Estimated by a model fitted to DFT

surrogate r2SCAN+rVV10 run on hexagonal Hf (10-10) deposited on rhombohedral GaF3 (01-12) (remark: this method failed a lab check: work of separation) finished: ideal work of separation = 2.8 J m-2
surrogate r2SCAN+rVV10 run on Pnma YScO3(100) on R-3m CuInO2(11-20) finished: ideal work of separation = 1.49 J m-2
surrogate r2SCAN+rVV10 run on WC-type MoP (0001) deposited on β-K2SO4 (100) (remark: this method failed a lab check: work of separation) finished: ideal work of separation = 0.29 J m-2
surrogate r2SCAN+rVV10 run on Al(111) on LiTaO3(10−10) (lithium niobate structure) (remark: this method failed a lab check: a work of adhesion's change between two substrates) finished: ideal work of separation = 1.13 J m-2